crystal, functional, remark, per-atom formation energy [eV atom⁻¹]
"amorphous Se-As-S (35 at.% As and 13 at.% S, balance Se)", ML-r2SCAN+D3, a learned potential made the glass, 0.0
"amorphous S-Si (28 at.% Si, balance S)", ML-r2SCAN+D3, a learned potential made the glass, -0.6
"amorphous Te-As (43 at.% As, balance Te)", ML-r2SCAN+D3, a learned potential made the glass, 0.1
"amorphous Si-Ge-Se-S (29 at.% Ge, 22 at.% Se and 18 at.% S, balance Si)", ML-r2SCAN+D3, a learned potential made the glass, -0.2
amorphous La70As20Y10 oxynitride with 20% N, ML-DFT-r2SCAN, a learned potential made the glass, -2.8
"amorphous Se-As-Ge (31 at.% As and 7 at.% Ge, balance Se)", ML-r2SCAN+D3, a learned potential made the glass, -0.1
"amorphous yttrium silicon titanium oxide (Si/(Y+Si+Ti) = 0.24, Ti/(Y+Si+Ti) = 0.09)", ML-DFT-r2SCAN, a learned potential made the glass, -3.5
amorphous Si63Al26Ta11 oxynitride with 26% N, ML-DFT-r2SCAN, a learned potential made the glass, -2.4
"amorphous SiSrON (32.8 at.% Si, 3.6 at.% Sr, 52.1 at.% O and 11.4 at.% N)", ML-DFT-r2SCAN, a learned potential made the glass, -2.6
"amorphous aluminum yttrium silicon magnesium oxide (Y/(Al+Y+Si+Mg) = 0.39, Si/(Al+Y+Si+Mg) = 0.12, Mg/(Al+Y+Si+Mg) = 0.07)", ML-DFT-r2SCAN, a learned potential made the glass, -3.4
amorphous Al59As41 oxynitride with 24% N, ML-DFT-r2SCAN, a learned potential made the glass, -2.2
amorphous Ga-Al-O (cation ratio Ga:Al = 76:24), ML-DFT-r2SCAN, a learned potential made the glass, -2.5